Estimated by a model fitted to DFT

With estimated r²SCAN+rVV10, we obtain for Im-3m Ta(110) on Fm-3m Rh(100) a work of separation of 6.57 J/m^2.
Calculations on MgBe2N2 (10-11) with a TbTe (100) overlayer with estimated r²SCAN+rVV10 (remark: this method failed a lab check: work of separation) yield a work of separation of 0.44 J/m^2.
With estimated r²SCAN+rVV10, we obtain for ZrSi2 (010) with a Ti2O (01-11) overlayer a work of separation of 3.69 J/m^2.
With estimated r²SCAN+rVV10, we obtain for the fluorite-structured CeO2 (110)/Rh (111) interface (remark: this method failed a lab check: a work of adhesion's change between two substrates) a work of separation of 1.64 J/m^2.
Calculations on Rb2O (111) with a BaWO4 (001) overlayer with estimated r²SCAN+rVV10 yield a work of separation of 0.39 J/m^2.
With estimated r²SCAN+rVV10, we obtain for Fm-3m NiSi2(110) on Pm-3m Rb3AuO(110) (remark: this method failed a lab check: work of separation) a work of separation of 0.56 J/m^2.
With estimated r²SCAN+rVV10, we obtain for P6/mmm YB2(10-10) on P63/mmc SrAgP(0001) (remark: this method failed a lab check: work of separation) a work of separation of 2.35 J/m^2.
With estimated r²SCAN+rVV10, we obtain for MgCl2 (0001) with an YGa2 (11-20) overlayer (remark: this method failed a lab check: work of separation) a work of separation of 0.21 J/m^2.
With estimated r²SCAN+rVV10, we obtain for P41212 Ti5Si4(101) on Fm-3m Rb2O(110) (remark: this method failed a lab check: work of separation) a work of separation of 1.34 J/m^2.
With estimated r²SCAN+rVV10, we obtain for Pm-3m TbHg(100) on P-6m2 ZrTe(10-10) a work of separation of 1.83 J/m^2.
With estimated r²SCAN+rVV10, we obtain for Li3N (10-10) with a Fe3Al2Si4 (001) overlayer (remark: this method failed a lab check: work of separation) a work of separation of 1.66 J/m^2.
Calculations on I4/mmm Pt2Si(101) on Pm-3m ZrRu(111) with estimated r²SCAN+rVV10 yield a work of separation of 3.57 J/m^2.
With estimated r²SCAN+rVV10, we obtain for CaO2H2 (0001) with a HfSe2 (0001) overlayer a work of separation of 0.31 J/m^2.
With estimated r²SCAN+rVV10, we obtain for P4/mmm BaNb7O9(001) on Pnma BiCuS2(001) (remark: this method failed a lab check: work of separation) a work of separation of 0.98 J/m^2.
With estimated r²SCAN+rVV10, we obtain for YN (100) with a Cu2WS4 (001) overlayer a work of separation of 0.51 J/m^2.
With estimated r²SCAN+rVV10, we obtain for SrY2O4 (100) with an Ag2SiS3 (10-1) overlayer a work of separation of 0.78 J/m^2.